{"compound": "rubidium sodium copper fluoride Rb₂NaCuF₆", "space_group": "Amm2", "method": "ML-r2SCAN", "splitting between the lowest CB and the next like-spin CB [eV]": 0.04}